Crystal & Method & Remark & Gate threshold voltage shift [V] \\
\hline
amorphous SiO$_2$/HfO$_2$ stack with an oxide layer whose cations are 50% magnesium and 50% titanium & ML-r²SCAN & a learned potential made the glass; this method failed a lab check; the HfO2 is largely crystalline & -0.18 \\
amorphous SiO2/HfO2 with an oxide layer of 75% Yb and 25% Sr & ML-r²SCAN & a learned potential made the glass; this method failed a lab check; the HfO2 is largely crystalline & -0.53 \\
amorphous SiO2/HfO2 with an oxide layer of 50% Mg and 50% Sm, at 10.9×10¹⁴ cations/cm² & ML-r²SCAN & a learned potential made the glass; this method failed a lab check; the HfO2 is largely crystalline & -0.43 \\
amorphous SiO$_2$/HfO$_2$ stack with an oxide layer whose cations are 75% niobium and 25% cesium & ML-r²SCAN & a learned potential made the glass; this method failed a lab check; the HfO2 is largely crystalline & -0.78 \\